Learned estimates of DFT results (not calculations).

With ML-DFT (r2SCAN), we obtain for potassium sulfide in P6_3/mmc a predicted energy gap of 2.74 eV.

With ML-r2SCAN+rVV10, we obtain for tetragonal Sn (101) on a trigonal SrZn2P2 (0001) substrate (remark: this method failed a lab check) a work of separation of 0.77 J/m^2.

Calculations on AlGaAs2 (001) with a Zr2Ni overlayer with ML-DFT (r2SCAN) yield a γ_int of -0.33 J/m^2.

With ML-DFT (r2SCAN), we obtain for LaNi2In in P1 a K_0 of 82 GPa.

Calculations on GaNaOS in P2_1/c with ML-hybrid DFT (HSE06) yield a high-frequency relative permittivity of 3.39.

With ML-r2SCAN+rVV10 with HSE06 band edges, we obtain for Cd vacancy in Sr3Cd2P4 in P21/c (in the growth that favours it most) (remark: further charges may be stable) a defect formation energy E^f for a mid-gap Fermi level of 0.94 eV.

With ML-HSE06 with spin-orbit coupling where it matters, averaged at 300 K, over all directions, we obtain for VGa3O7 in Cmcm an avg. m_h* at the HSE06 level of 1.74 m_0.

With ML-r2SCAN and r2SCAN+rVV10, we obtain for La3AlSe6 in Cmc21 a static dielectric constant κ of 13.0.

With ML-r2SCAN and r2SCAN+rVV10, we obtain for Rb2Gd2Cr2Cd2Se9 in P63mc a static dielectric constant κ of 12.5.

With ML-r2SCAN+rVV10, we obtain for cubic SmRh (110) on a cubic HoTe (100) substrate (remark: this method failed a lab check) a work of separation of 1.59 J/m^2.

With ML-DFT (r2SCAN), we obtain for RuMnScMgC in P4mm a ρ(300 K) of 34.6 uOhm cm.

With ML-DFT (r2SCAN), we obtain for the (112) face of CuYOSe in P4/nmm (from the bulk band edges) an ionization potential (IP) of 4.34 eV.

Calculations on the (111) surface of Sr2PdGa in Fm-3m with ML-r2SCAN+rVV10 yield a surface energy γ of 0.61 J/m^2.

With ML-DFT (r2SCAN), we obtain for AlGaN2 (000-1) with a Mo3Ge overlayer a γ_int of 1.81 J/m^2.

With ML-DFT (r2SCAN), we obtain for Nb6Ta5Hf in Pmmm a predicted energy gap of 0.00 eV.

Calculations on CdGeCl4 in C2/m with ML-r2SCAN+rVV10 yield an effective mass of holes of 1.51 m_0.

Calculations on the (100) face of LaPSe4 in P2_1/m (from the bulk band edges) with ML-hybrid DFT (HSE06) yield an ionization potential (IP) of 6.10 eV.

Calculations on Cs2Mg3SnP4 in Ibam with ML-r2SCAN+rVV10, quasi-harmonic to first order yield an average linear CTE at 300 K (r2SCAN) of 16.5 ppm/°C.

Calculations on In2Mo3C in P4_132 with ML-DFT (r2SCAN) yield a predicted energy gap of 0.00 eV.

Calculations on amorphous Si70Cr21N9 at 2.305 g/cm³ with ML-DFT (r2SCAN) (remark: a learned potential made the glass) yield a zero-frequency dielectric constant of 17.8.

Calculations on Li4ZnBeO4 in I-42m (at 300 K) with ML-DFT (r2SCAN) yield a lattice contribution to thermal conductivity in the isotopically pure limit of 12.5 W/mK.

With ML-hybrid DFT (HSE06), we obtain for ThBaP2 in Cmce a predicted energy gap of 0.63 eV.

With ML-r2SCAN+rVV10, we obtain for a film of Au (111) on rutile-type RuO2 (101) (remark: this method failed a lab check) a work of separation of 1.13 J/m^2.

Calculations on the LaLuO3/BaxPb1−xHfO3 (x = 0.5) heterojunction, (001) orientation, at the in-plane lattice constant of SrHf0.75Ti0.25O3 with an ML model of a dielectric-dependent hybrid+SOC (remark: this method failed a lab check) yield an E_v(LaLuO3) - E_v(Ba0.5Pb0.5HfO3) of 0.03 eV.

Calculations on Rh6AuAl in P4/mmm with ML-DFT (r2SCAN) yield a heat of formation of -0.18 eV atom⁻¹.

Calculations on LaCaRbO4 in C2/c with ML-DFT (r2SCAN) yield a K_0 of 66 GPa.

Calculations on the PbTiO3/AgTaO3 heterojunction, (001) orientation, at the in-plane lattice constant of K0.5Ag0.5NbO3 with an ML model of a dielectric-dependent hybrid+SOC (remark: this method failed a lab check) yield an E_v(PbTiO3) - E_v(AgTaO3) of 0.53 eV.

With ML-r2SCAN+U, we obtain for GeVP2O8 in P1 a heat of formation of -2.32 eV atom⁻¹.

Calculations on a substitutional nitrogen impurity at the sulfur site in Y6C3SeS2 in C2/m with ML-hybrid DFT (HSE06) (remark: further charges may be stable) yield a trap level E_t − E_v (0/−) of 0.05 eV.

Calculations on the Fe (110)/ML h-BN contact with ML-r2SCAN+rVV10 with HSE06 band edges (remark: this method failed a lab check) yield an n-type Schottky barrier of 2.20 eV.

With an ML model of a dielectric-dependent hybrid+SOC, we obtain for the β-(AlxGa1−x)2O3 (x = 0.75)/β-(InxGa1−x)2O3 (x = 0.125) heterojunction, (001) orientation, at the in-plane lattice constant of β-Ga2O3 (remark: this method failed a lab check) an E_c(β-In0.25Ga1.75O3) - E_c(β-Al1.5Ga0.5O3) of -1.43 eV.

With ML-DFT (r2SCAN), we obtain for CaTlCsO3 in P2_1/m an electron band mass of 0.47 m_0.